Estimates for ideal, clean interfaces

Pnma PtSi(100) on Fm-3m Co2MnGe(111)
functional: ML-r2SCAN+rVV10
work of separation: 4.26 J/m²

I4/mmm Pt2Si(112) on R-3m NaYS2(0001)
functional: ML-r2SCAN+rVV10
remark: this method failed a lab check: work of separation
work of separation: 0.5 J/m²

cubic Fe(110)/cubic ZrO2(110) junction
functional: ML-r2SCAN+rVV10
remark: this method failed a lab check: work of separation
work of separation: 1.79 J/m²

hexagonal MoSe2(0001)/B1 KI(100) junction
functional: ML-r2SCAN+rVV10
work of separation: 0.24 J/m²

D03 Fe3Al(111)/cubic Cu3Au(111) junction
functional: ML-r2SCAN+rVV10
work of separation: 3.02 J/m²

Y-terminated YB2(0001) (aluminium diboride structure)–AgMg(110) interface
functional: ML-r2SCAN+rVV10
remark: this method has passed no lab check, and failed one on pairs that react
work of separation: 1.91 J/m²

P63mc CdSe(11-20) on Ama2 Sr2GeSe4(010)
functional: ML-r2SCAN+rVV10
work of separation: 0.47 J/m²

tetragonal CoGa3(111)/trigonal CaMg2As2(10-11) junction
functional: ML-r2SCAN+rVV10
remark: this method failed a lab check: work of separation
work of separation: 1 J/m²